Predictions of a model fitted to DFT for known or invented materials:

[ML-r²SCAN] Al₉Fe₂Ba [P6/mmm]: phonon-limited resistivity at 300 K = 48 μΩ cm
[ML-r²SCAN] Re [P6₃/mmc], zinc dissolved at low concentration: heat of solution from its element = 0.69 eV
[ML-r²SCAN] Sn₄Ir₂Ba₃ [C2/m]: formation energy = -0.59 eV/atom
[ML-r²SCAN] crystalline TiMoN₂ gate on a-HfO₂, interfacial oxygen 7 nm⁻² (remark: a learned potential made the glass): unrelaxed work of separation = 4.16 J/m²
[ML-r2SCAN+U] SnMn₂F₆ [C2/m]: shear modulus = 15.7 GPa
[ML-r²SCAN] AlO(NO3) [Cmme], (110) surface: ionization energy = 7.99 eV
[ML-HSE] SrEr2As2Se4O3 [Cm], (001) surface, from the bulk band edges (remark: 4f levels left out): ionization energy = 5.54 eV
[ML-r2SCAN with HSE06 band edges] GaN(0001) covered by PdCoO₂ (remark: this method failed a lab check): electron barrier = 0.63 eV